Approximate values from a learned model for possibly hypothetical materials.

Q: What does ML-r2SCAN give for the (001) surface of Sr3AlAs3 (Pnma)?
A: The DFT-r2SCAN adsorption energy of atomic hydrogen is 0.62 eV.

Q: What does ML-RPBE give for the (100) surface of Pr3Ti8InSeN6 (Pm-3m)?
A: The RPBE ΔE_ads(*H) is -0.67 eV.

Q: What does ML-RPBE give for the K2Pd3S4(1 0 1) surface (Fddd, orthorhombic)?
A: The RPBE ΔE_ads(*H) is 0.42 eV.

Task: estimate the ML-RPBE result for the (114) surface of MgPt3 (I4/mmm).
Answer: RPBE ΔE_ads(*H) -0.48 eV

Task: estimate the ML model of the study of adsorption in HSE06+D4 (starting from r2SCAN's structures) result for the Ti2Ir5ZnB2(2 1 0) surface (P4/mbm, tetragonal).
Answer: adsorption energy ΔE_H calculated with HSE06+D4 -1.11 eV

Task: estimate the ML model of the study of adsorption in HSE06+D4 (starting from r2SCAN's structures) result for the W2BiN(0001) surface (R-3m, rhombohedral).
Answer: adsorption energy ΔE_H calculated with HSE06+D4 0.13 eV

Task: estimate the ML-RPBE result for the (211) surface of Zr32C31 (Pm-3m).
Answer: RPBE ΔE_ads(*H) -1.14 eV

Q: What does ML-RPBE give for the Sr3PrV6GaSi4Ge6(1 0 0) surface (P-1, triclinic)?
A: The RPBE ΔE_ads(*N) is -0.81 eV.

Task: estimate the ML-BEEF-vdW, on RPBE's structures result for the (001) surface of Ti4NbRu3 (Pmmm).
Answer: BEEF-vdW adsorption energy of OOH 1.80 eV

Q: What does ML-r2SCAN give for the CaCu4Ni3AgPd(1 0 3) surface (Immm, orthorhombic)?
A: The r2SCAN-calculated adsorption energy E_ads for H2O is -0.74 eV.

Task: estimate the ML-RPBE result for the (001) surface of Ba4Nb25O40 (P2/m).
Answer: RPBE ΔE_ads(*N) 0.34 eV

Task: estimate the ML-RPBE result for the La2ScSi2(1 2 3) surface (Immm, orthorhombic).
Answer: RPBE ΔE_ads(*H) -0.81 eV

Q: What does an ML model of the study of adsorption in HSE06+D4 (starting from r2SCAN's structures) give for the Cs4Fe3Cl10(1 0 3) surface (I4/mmm, tetragonal)?
A: The adsorption energy ΔE_Cl calculated with HSE06+D4 is -0.50 eV.

Task: estimate the ML-RPBE result for the (0001) surface of Y6PdGe (R-3m).
Answer: RPBE ΔE_ads(*H) -0.95 eV

Task: estimate the ML model of the study of adsorption in HSE06 (starting from r2SCAN+rVV10's structures) result for the SrPtMg4(0 1 0) surface (Cmcm, orthorhombic).
Answer: hydrogen adsorption energy calculated with the HSE06 hybrid functional -0.39 eV

Q: What does an ML model of the study of adsorption in HSE06 (starting from r2SCAN's structures) give for the TiCuZnSnTe4(1 0 0) surface (I-4, tetragonal)?
A: The hydrogen adsorption energy calculated with the HSE06 hybrid functional is 0.08 eV.

Task: estimate the ML-RPBE result for the Ba2SrY6Pd9(11-22) surface (P-6m2, hexagonal).
Answer: RPBE ΔE_ads(*Cl) -2.62 eV

Task: estimate the ML-RPBE result for the YCa6Ge2(0 0 1) surface (P4/mmm, tetragonal).
Answer: RPBE ΔE_ads(*Cl) -2.89 eV

Q: What does ML-RPBE give for the Zn4Ta2O9(0001) surface (P-3c1, trigonal)?
A: The ΔE_CO* (RPBE) is -0.28 eV.

Q: What does ML-RPBE give for the (111) surface of Bi5CuS8 (P21212)?
A: The RPBE ΔE_ads(*H) is 0.12 eV.

Q: What does ML-RPBE give for the (110) surface of Pd5PtAg6 (Immm)?
A: The ΔE_CO* (RPBE) is -1.59 eV.

Task: estimate the ML model of the study of adsorption in HSE06 (starting from r2SCAN+rVV10's structures) result for the Ba2Mo6Se9S3(2 1 3) surface (Amm2, orthorhombic).
Answer: sulfur adsorption energy calculated with the HSE06 hybrid functional -0.66 eV

Task: estimate the ML-RPBE result for the CaGaGe2(1 5 0) surface (Cmcm, orthorhombic).
Answer: RPBE ΔE_ads(*N) 0.26 eV

Q: What does ML-RPBE give for the Sr4AuO6(2 2 1) surface (P2/m, monoclinic)?
A: The ΔE_CO* (RPBE) is -0.96 eV.